Machine-learning estimates, not calculations

Crystal	Case	Functional	Remark	Result
baddeleyite-type HfO2	Be_Hf-N_i complex	ML-predicted HSE06	shallow levels aren't counted	E(-1/-3) − E_VBM 3.49 eV
4H-SiC	Ru substituting for Si paired with a Si atom occupying a C site	estimated HSE06	-	pair binding energy at total charge -1 0.84 eV